# Learned estimates of DFT results for known or invented materials

[ML-r2SCAN+rVV10 with HSE06 band edges] NiAl(110) on BaF2(110) (fluorite structure): Φ_Bn = 2.9 eV
[ML-r2SCAN+rVV10] 1L-SnS2 in contact with AuAl2(111): rigid work of separation = 3.1 J/m2
[ML-r2SCAN] Ho2Rh2Hg (P4/mbm), neutral Ho vacancy, Ho-rich: E_form = 3.9 eV
[ML-r2SCAN] orthorhombic Zn9Cd2Te9 (Pnma), temperature: 300: average lattice thermal conductivity κ_L at 300 K without isotope scattering (Boltzmann transport equation, r2SCAN) = 1.7 W/(m·K)
[ML-r2SCAN] trigonal Ir2TiPd3La2 (P3m1): estimated bandgap energy = 0.0 eV
[ML-r2SCAN] NiSi2 contact on GaP(110): interface energy = 0.9 J/m2
[ML-r2SCAN+rVV10] bilayer VTe2 (remark: this method failed a lab check): W_sep = 0.36 J/m2
[ML-r2SCAN, quasi-harmonic to first order] hexagonal Sn3CuMn5 (P6_3/mcm): mean linear thermal expansion coefficient at 300 K from r2SCAN = 19 10⁻⁶/K
[ML-HSE06] rhombohedral lithium manganese dioxide (R-3m), oxygen self-interstitial (remark: further charges may be stable): (+/0) defect level above the top of the valence band = 0.6 eV
[ML-r2SCAN] hexagonal copper (P6_3/mmc), dilute Mn solute: solution energy relative to the elemental solute = 0.2 eV
[ML-HSE06] tetragonal hafnium(IV) carbonate (I-42d): estimated bandgap energy = 6.4 eV
[ML-r2SCAN+rVV10] monoclinic Bi2Cu2Sr (103) surface (P2_1/m): work function = 3.8 eV
[ML-r2SCAN] double perovskite strontium nickel tungstate (001) surface (I4/m): meta-GGA (r2SCAN) adsorption energy for *H = -0.1 eV
[ML-r2SCAN+U+rVV10] trigonal beryllium dibromide (P-3m1): electron effective mass = 0.5 m₀
[ML-r2SCAN+rVV10] monoclinic CdAg2SiTeS3 (Cm) (remark: without LO-TO splitting): highest Γ-point phonon frequency = 494 cm^-1
[ML-r2SCAN+rVV10 with HSE06 band edges] cubic PbF2(111)/tetragonal CuInS2(110): VBM of PbF2 relative to CuInS2 = -2.6 eV
[an ML model of a dielectric-dependent hybrid + spin-orbit coupling] β-In0.5Al0.5GaO3/β-Al0.25In0.25Ga1.5O3 interface on a (−201) β-Ga2O3 substrate (remark: this method failed a lab check): CBM of β-Al0.25In0.25Ga1.5O3 relative to β-Al0.5In0.5GaO3 = 0.0 eV
[ML-r2SCAN] tetragonal molybdenum digermanide (101) surface (I4/mmm): surface energy γ = 1.7 J/m2
[an ML model of a dielectric-dependent hybrid + spin-orbit coupling] La0.5Y0.5Al0.5In0.5O3/KTaO3 interface on a (001) YAlO3 substrate (remark: this method failed a lab check): CBM of KTaO3 relative to La0.5Y0.5Al0.5In0.5O3 = -2.7 eV
[ML-r2SCAN+rVV10] orthorhombic AgLaCaSe3 (130) surface (Cmcm): valence band maximum below the vacuum level = 4.7 eV
[ML-r2SCAN+rVV10 with HSE06 band edges] Pd(001) coating on ThO2(111) (fluorite structure): Φ_Bn = 3.1 eV
[ML-r2SCAN+rVV10] monoclinic C6H12N2O6As2Zn2 (011) surface (P2_1/c): surface energy γ = 0.5 J/m2
[ML-r2SCAN+rVV10] Ir(001) coating on Y-terminated YB2(11−21) (aluminium diboride structure) (remark: this method failed a lab check): ideal work of separation = 4.3 J/m2
[ML-r2SCAN] amorphous SiO2/HfO2 with an oxide layer of 50% Nb and 50% Zr (remark: a learned potential made the glass; this method failed a lab check; the HfO2 is largely crystalline): threshold voltage shift = -0.11 V